At the ML-r2SCAN level, the (1 3 1) facet of Y5Ti intermetallic (space group Cmmm) shows a surface energy γ of 1.02 J/m².
At the ML-r2SCAN+rVV10 level, Ga0.45Al0.35La0.2O1.33N0.12 glass (remark: a learned potential made the glass) shows a volumetric mass density of 4.78 g/cm^3.
According to ML-r2SCAN+rVV10, NaCaMgSbO (space group Pmmm) has a rigidity modulus of 41.0 GPa.
According to ML-r2SCAN, the (0 0 1) facet of C24H24BN (space group I-42m) has an E_vac − E_VBM of 4.98 eV.
At the ML-r2SCAN level, the (11-22) facet of PmTiAsO6 (space group P312) shows a surface energy γ of 1.04 J/m².
At the ML-r2SCAN+rVV10 with HSE06 band edges level, S on Br's site in LaOBr (space group P4/nmm) (in the growth that favours it most) (remark: further charges may be stable) shows a defect formation enthalpy with the Fermi energy at midgap of 0.37 eV.
At the ML-r2SCAN level, a crystalline Ti3TaN4 gate electrode on a-Al2O3, interfacial oxygen 7 nm⁻² (remark: a learned potential made the glass; this method failed a lab check) shows an effective metal work function of 5.82 eV.
At the ML-r2SCAN level, Mg0.41Ga0.29Y0.21Ti0.09O0.8N0.36 glass (remark: a learned potential made the glass) shows a predicted gap with tail states of 2.64 eV.
At the ML-r2SCAN+rVV10 level, amorphous Mo95Ta5 oxide (remark: a learned potential made the glass) shows a Young modulus of 42.4 GPa.
At the ML-r2SCAN+rVV10 with HSE06 band edges level, ML SnSe2 on a ZrSiTe electrode (remark: this method failed a lab check) shows an electron Schottky barrier of 0.24 eV.
At the ML-r2SCAN+rVV10 with HSE06 band edges level, ML MoS2 on a NiTe2 electrode (remark: this method failed a lab check) shows an electron Schottky barrier of 0.54 eV.
At the ML-r2SCAN and r2SCAN+rVV10 level, Rb2NaHoCl6 (rubidium sodium holmium chloride) (space group Fm-3m) shows an optical dielectric constant of 2.62.
According to ML-HSE06, on the structure from r2SCAN+D4, Na2MgHfSe4 (space group P2/m) has a high-frequency dielectric constant (HSE06) of 5.90.
According to ML-r2SCAN+rVV10, ZnCd2Te3 (zinc cadmium telluride) (space group Cmc2_1) (temperature: 300) has a direction-averaged phonon thermal conductivity of the isotopically pure crystal at 300 K from the Boltzmann transport equation with r2SCAN of 4.1 W/m·K.
According to ML-r2SCAN+U+rVV10, RbZnTiCl6 (rubidium zinc titanium chloride) (space group Cc) has a valence-band hole effective mass of 17.5 m0.
According to ML-r2SCAN with HSE06's shift, HfO2-SiO2-ZrO2 glass (37 mol% SiO2 and 11 mol% ZrO2, balance HfO2) (remark: a learned potential made the glass; this method failed a lab check) has a predicted Tauc gap of 5.67 eV.
At the ML-r2SCAN+rVV10 level, Cd3(AsS4)2·8H2O (space group C2/m) (remark: without LO-TO splitting) shows a highest-frequency Γ mode without LO–TO splitting of 3641 cm-1.
According to ML-r2SCAN, CuAuZn3 intermetallic (space group Cmcm) has a B0 of 123 GPa.
At the ML-r2SCAN+rVV10 level, HfO2-SnO2 glass (48 mol% SnO2, balance HfO2) (remark: a learned potential made the glass) shows a volumetric mass density of 8.04 g/cm^3.
At the ML-r2SCAN level, TiO2-Y2O3-WO3 glass (25 mol% WO3 and 13.6 mol% Y2O3, balance TiO2) (remark: a learned potential made the glass) shows a total dielectric constant (electronic + ionic) of 21.8.
According to ML-r2SCAN+rVV10, Ta2O5-Al2O3-BaO glass (15.1 mol% Al2O3 and 11.3 mol% BaO, balance Ta2O5) (remark: a learned potential made the glass) has a Young modulus of 88 GPa.
At the ML-HSE06 level, Mn3Tl(AsO4)6 (space group R3) shows a predicted band gap of 1.32 eV.
At the ML-r2SCAN level, Fe3CuNi21IrBr2 (space group C2/m) shows a ΔHf of -0.04 eV per atom.
According to an ML model of the study of adsorption in HSE06+D4 (starting from r2SCAN's structures), the (0 1 1) facet of CuZr7 intermetallic (space group Immm) has a F adsorption energy (HSE06+D4) of -2.91 eV.
At the ML-r2SCAN level, the (0 1 0) facet of Zr5Ge2Sb2 (space group Cmcm) shows a surface energy γ of 0.96 J/m².
According to ML-r2SCAN, LaZnFe10Si6Ge2 (space group Imm2) has a predicted band gap of 0.00 eV.
At the ML-r2SCAN level, the lead–cadmium anti-site defect pair in SrPbCdO4 (strontium lead cadmium oxide) (space group Pmc2_1) (charge: 0) shows an antisite pair formation energy (nearby sites) of 0.45 eV.
According to ML-HSE06+SOC, the ZnS1−xTex (x = 0.125)–ZnxMg1−xS (x = 0.4375) heterointerface on ZnS(001) (remark: this method failed a lab check) has a valence-band edge of the first layer above that of the second layer of 1.13 eV.
According to ML-DD-RSH-CAM, substitutional tungsten on the niobium site in LaNbO4 (lanthanum niobium oxide) (space group C2/c) (remark: further charges may be stable) has a (0/+) CTL above the VBM of 4.71 eV.
At the ML-PBEsol+SOC level, V5B2S2 (space group Cmce) shows a bulk resistivity at room temperature of 70 μΩ cm.
According to ML-r2SCAN, SrCaIn2F10 (space group R3m) (at 300 K) has a phonon thermal conductivity of the isotopically pure crystal of 1.26 W/m·K.
At the ML-r2SCAN level, Pt4Cu3 intermetallic (space group R3) shows a bulk resistivity at room temperature of 23.1 μΩ cm.